Machine-learning estimates for real and hypothetical materials (not simulated directly)

Ge3NbS8 [R-3m]
functional: ML-r2SCAN meta-GGA
E_f: -0.50 eV/atom

In2Au9Ag [P4/mmm]
functional: ML-r2SCAN meta-GGA
E_f: -0.10 eV/atom